# Surrogate-model predictions for real and hypothetical materials

We ran ML-r2SCAN+rVV10 and r2SCAN on Cu2S4Zn3 (space group #1) and found that its electron effective mass including polaronic renormalisation is 0.19 m_e.

When CGaS4Sc2 (space group #82) is calculated with ML-r²SCAN, the maximum effective transverse piezoelectric stress constant of a clamped thin film is 0.4 C/m².

We ran ML-r2SCAN+rVV10 on As2Ba6NiPdSn3 (space group #160) and found that its product of resistivity and electron mean free path along the least favourable axis is 243 ×10⁻¹⁶ Ω m².

We ran ML-r2SCAN+rVV10 shifted to the HSE06 gap on RbTlBr4 (space group P212121) and found that its predicted optical absorption onset relative to Eg is 0.06 eV.

We ran ML-r²SCAN on PtScSi3 (space group #10) and found that its ε2 at 1 eV excluding the intraband (Drude) term is 24.

We ran ML-r²SCAN on Ca2Rh3AgSn4 (space group P-4m2) and found that its cohesive energy including spin-orbit coupling is 4.0 eV atom⁻¹.

When Ba8La4K (space group R-3m) is calculated with ML-r²SCAN, the minimum unscreened plasma frequency is 1.1 eV.

We ran ML-r2SCAN and r2SCAN+rVV10 on Ba2Ga2Se5 (space group Pbca) and found that its ionic part of the relative permittivity is 6.

When Au2FeSc8 (space group #12) is calculated with ML-r²SCAN, the universal anisotropy factor AU is 0.4.

We ran ML-r2SCAN+rVV10 on CdMgSe2 (space group #156) and found that its energy separation between the two lowest conduction bands is 1.9 eV.

When Bi12C3S2Se6Te (space group #82) is calculated with ML-r2SCAN+rVV10, the ε2 at 1 eV excluding the intraband (Drude) term is 12.

When the (0 1 1) face of B6Ba3O16Ti2 (space group #2) is calculated with ML-r²SCAN, the predicted surface gap is 2.8 eV.

When Co3Cu6Fe18Pd10Zn15 (space group #11) is calculated with ML-r²SCAN, the D(EF) with spin-orbit interaction is 0.44 per eV per atom.

We ran ML-HSE06 on the (0 1 0) face of Br6PdSn2 (space group #14) (from the bulk band edges) and found that its CBM depth below vacuum is 4.9 eV.

We ran ML-r²SCAN on Au8Ba2Ca3PdSi6 (space group #164) and found that its ρ·λ is 20 ×10⁻¹⁶ Ω m².

We ran ML-r2SCAN+rVV10 on ClHIRb (space group #6) and found that its energy separation between the two highest valence bands is 0.02 eV.